ML-r2SCAN predicts that amorphous SiO2/HfO2 with an oxide layer of 75% Tc and 25% Te (remark: a learned potential made the glass; this method failed a lab check; the HfO2 is largely crystalline) has a threshold-voltage change (ΔV_TH) of -0.337 V. ML-r2SCAN gives an amorphous SiO2–HfO2 dielectric stack incorporating a layer of Mg–Tl–O with cation fractions of 50% Mg and 50% Tl (remark: a learned potential made the glass; this method failed a lab check; the HfO2 is largely crystalline) a threshold-voltage change (ΔV_TH) of -0.831 V. ML-r2SCAN predicts that an amorphous SiO2–HfO2 dielectric stack incorporating a layer of Nd–Nb–O with cation fractions of 50% Nd and 50% Nb (remark: a learned potential made the glass; this method failed a lab check; the HfO2 is largely crystalline) has a threshold-voltage change (ΔV_TH) of -0.311 V. ML-r2SCAN gives an amorphous SiO2–HfO2 dielectric stack incorporating a layer of Ba–Sm–O with cation fractions of 75% Ba and 25% Sm (remark: a learned potential made the glass; this method failed a lab check; the HfO2 is largely crystalline) a threshold-voltage change (ΔV_TH) of -1.187 V. ML-r2SCAN predicts that an amorphous SiO2–HfO2 dielectric stack incorporating a layer of Ce–Ta–O with cation fractions of 50% Ce and 50% Ta (remark: a learned potential made the glass; this method failed a lab check; the HfO2 is largely crystalline) has a threshold-voltage change (ΔV_TH) of -0.438 V. ML-r2SCAN gives amorphous SiO2/HfO2 with an oxide layer of 75% Nb and 25% Hg (remark: a learned potential made the glass; this method failed a lab check; the HfO2 is largely crystalline) a threshold-voltage change (ΔV_TH) of -0.482 V. ML-r2SCAN predicts that an amorphous SiO2–HfO2 dielectric stack incorporating a layer of Tl–V–O with cation fractions of 75% Tl and 25% V (remark: a learned potential made the glass; this method failed a lab check; the HfO2 is largely crystalline) has a threshold-voltage change (ΔV_TH) of -1.002 V. ML-r2SCAN predicts that amorphous SiO2/HfO2 with an oxide layer of 50% Bi and 50% Ti (remark: a learned potential made the glass; this method failed a lab check; the HfO2 is largely crystalline) has a threshold-voltage change (ΔV_TH) of -0.402 V. ML-r2SCAN gives an amorphous SiO2–HfO2 dielectric stack incorporating a layer of V–U–O with cation fractions of 75% V and 25% U (remark: a learned potential made the glass; this method failed a lab check; the HfO2 is largely crystalline) a threshold-voltage change (ΔV_TH) of -0.241 V. ML-r2SCAN gives amorphous SiO2/HfO2 with an oxide layer of 75% Ta and 25% Mo (remark: a learned potential made the glass; this method failed a lab check; the HfO2 is largely crystalline) a threshold-voltage change (ΔV_TH) of -0.286 V. ML-r2SCAN predicts that an amorphous SiO2–HfO2 dielectric stack incorporating a layer of Sc–Sn–O with cation fractions of 50% Sc and 50% Sn (remark: a learned potential made the glass; this method failed a lab check; the HfO2 is largely crystalline) has a threshold-voltage change (ΔV_TH) of -0.100 V. ML-r2SCAN predicts that an amorphous SiO2–HfO2 dielectric stack incorporating a layer of Be–Ti–O with cation fractions of 75% Be and 25% Ti (remark: a learned potential made the glass; this method failed a lab check; the HfO2 is largely crystalline) has a threshold-voltage change (ΔV_TH) of 0.117 V. ML-r2SCAN gives an amorphous SiO2–HfO2 dielectric stack incorporating a layer of In–Ti–O with cation fractions of 75% In and 25% Ti (remark: a learned potential made the glass; this method failed a lab check; the HfO2 is largely crystalline) a threshold-voltage change (ΔV_TH) of -0.111 V. ML-r2SCAN gives amorphous SiO2/HfO2 with an oxide layer of 75% Yb and 25% Sm (remark: a learned potential made the glass; this method failed a lab check; the HfO2 is largely crystalline) a threshold-voltage change (ΔV_TH) of -0.323 V. ML-r2SCAN gives an amorphous SiO2–HfO2 dielectric stack incorporating a layer of Sn–La–O with cation fractions of 75% Sn and 25% La (remark: a learned potential made the glass; this method failed a lab check; the HfO2 is largely crystalline) a threshold-voltage change (ΔV_TH) of -0.196 V. ML-r2SCAN predicts that an amorphous SiO2–HfO2 dielectric stack incorporating a layer of Ho–In–O with cation fractions of 50% Ho and 50% In (remark: a learned potential made the glass; this method failed a lab check; the HfO2 is largely crystalline) has a threshold-voltage change (ΔV_TH) of -0.225 V. ML-r2SCAN gives an amorphous SiO2–HfO2 dielectric stack incorporating a layer of Eu–Ce–O with cation fractions of 75% Eu and 25% Ce (remark: a learned potential made the glass; this method failed a lab check; the HfO2 is largely crystalline) a threshold-voltage change (ΔV_TH) of -0.434 V. ML-r2SCAN gives an amorphous SiO2/HfO2 stack with a layer of tungsten oxide (remark: a learned potential made the glass; this method failed a lab check; the HfO2 is largely crystalline) a threshold-voltage change (ΔV_TH) of -0.222 V. ML-r2SCAN gives an amorphous SiO2–HfO2 dielectric stack incorporating a layer of Ca–Nd–O with cation fractions of 75% Ca and 25% Nd (remark: a learned potential made the glass; this method failed a lab check; the HfO2 is largely crystalline) a threshold-voltage change (ΔV_TH) of -0.815 V. ML-r2SCAN gives an amorphous SiO2–HfO2 dielectric stack incorporating a layer of Rb–Zr–O with cation fractions of 75% Rb and 25% Zr (remark: a learned potential made the glass; this method failed a lab check; the HfO2 is largely crystalline) a threshold-voltage change (ΔV_TH) of -1.631 V. ML-r2SCAN predicts that an amorphous SiO2–HfO2 dielectric stack incorporating a layer of Rb–P–O with cation fractions of 75% Rb and 25% P (remark: a learned potential made the glass; this method failed a lab check; the HfO2 is largely crystalline) has a threshold-voltage change (ΔV_TH) of -1.677 V. ML-r2SCAN gives an amorphous SiO2–HfO2 dielectric stack incorporating a layer of Al–In–O with cation fractions of 50% Al and 50% In (remark: a learned potential made the glass; this method failed a lab check; the HfO2 is largely crystalline) a threshold-voltage change (ΔV_TH) of -0.015 V. ML-r2SCAN predicts that an amorphous SiO2–HfO2 dielectric stack incorporating a layer of Ag–Sr–O with cation fractions of 75% Ag and 25% Sr (remark: a learned potential made the glass; this method failed a lab check; the HfO2 is largely crystalline) has a threshold-voltage change (ΔV_TH) of -1.058 V. ML-r2SCAN predicts that an amorphous SiO2–HfO2 dielectric stack incorporating a layer of Nb–Sn–O with cation fractions of 75% Nb and 25% Sn (remark: a learned potential made the glass; this method failed a lab check; the HfO2 is largely crystalline) has a threshold-voltage change (ΔV_TH) of -0.217 V.